Compound & Method & Remark & Interface separation energy [J/m^2] \\
\hline
Rh(001)/HfC(001) interface & ML-r²SCAN+rVV10 & this method failed a lab check & 3.80 \\